Estimates, from a fitted model

# ML-estimated volume per atom V₀ [Å³]
B2Ge2Sr3 | 23.3
Er1.5Ho0.5PbAu2 | 23.1
Bi9In6Pd11 | 21.4
ordered Al0.5Ga0.5Se | 24.3
ZnSrCu2Se2F2 | 16.92
tetragonal BiLiO4Ti [#129] | 12.58
O7Ta2Zn2 | 12.18
CaScSi3Se8(SeH) | 24.6
H6K2N18OTi12 | 11.34
C4ClGaO4 | 18.98
P3S9Yb | 24.7
O6PdSr2Zr | 12.82